Estimated by a model fitted to DFT

* rhombohedral LaCuO2(01-12) on top of orthorhombic GeSe(100): estimated r²SCAN+rVV10 work per unit area to separate the interface into two free surfaces 0.61 J/m2
* Pm-3m HoRh(111) on I4/mcm Ta2B(001): estimated r²SCAN+rVV10 work per unit area to separate the interface into two free surfaces 4.29 J/m2
* P21/c SrNb2O6(010) on F-43m AlP(110): estimated r²SCAN+rVV10 work per unit area to separate the interface into two free surfaces 0.86 J/m2
* monoclinic TaON(100) on top of cubic NaF(100): estimated r²SCAN+rVV10 work per unit area to separate the interface into two free surfaces 0.34 J/m2
* Fm-3m NbN(100) on I41/amd Sn(110): estimated r²SCAN+rVV10 work per unit area to separate the interface into two free surfaces 1.22 J/m2
* Pu2C3-type Y2C3(110) on top of tetragonal Pr2O2Te(103): estimated r²SCAN+rVV10 (remark: this method failed a lab check: work of separation) work per unit area to separate the interface into two free surfaces 1.38 J/m2
* tetragonal Ta2B(001) on top of cubic Ca(100): estimated r²SCAN+rVV10 work per unit area to separate the interface into two free surfaces 2.41 J/m2
* Ni(111)–WO2(111) (tugarinovite type) interface: estimated r²SCAN+rVV10 (remark: this method has passed no lab check, and failed one on pairs that react) reversible work per unit area to separate the interface into two free surfaces 2.19 J/m2